# ML estimates for possibly hypothetical materials (not calculations)

Q: What does ML-r2SCAN give for monoclinic Bi₂GeSe₄ [Cm, No. 8]?
A: The bulk modulus is 24.7 GPa.